Machine-learning estimates, not calculations

wurtzite AlN, Zr_Al substitutional defect in the first coordination shell of Cl at an interstitial site
functional: ML-estimated HSE06
remark: shallow levels aren't counted
location of ε(0/-1) above the valence band edge: 4.92 eV

diamond cubic Si (Fd-3m), 1NN complex of an extra H atom between lattice sites with one Se atom in place of a host Si atom
functional: ML-HSE06
remark: shallow levels aren't counted
transition level above valence band (+1/0): 1.04 eV

m-HfO2, Ta-on-Hf substitution and an extra C atom between lattice sites side by side
functional: ML-estimated HSE06
remark: shallow levels aren't counted
transition level above valence band (+3/+1): 2.72 eV

hafnon (HfSiO4), In on Hf's site next to Re on Si's site
functional: ML-estimated HSE06
remark: shallow levels aren't counted
transition level above valence band (+1/0): 3.15 eV

β-Ga2O3, Al_Ga-N_i pair
functional: ML-HSE06
remark: shallow levels aren't counted
location of ε(+3/+2) above the valence band edge: 0.22 eV

diamond, complex of Sb on the C sublattice and a single Sn atom replacing C at nearest-neighbour separation
functional: ML-predicted HSE06
remark: shallow levels aren't counted
+1/-1 charge-state transition energy above the VBM: 5.13 eV

wurtzite GaN, Fe interstitial directly beside substitutional In on the Ga site
functional: ML-predicted HSE06
remark: shallow levels aren't counted
position of the +2/+1 level above the VBM: 0.88 eV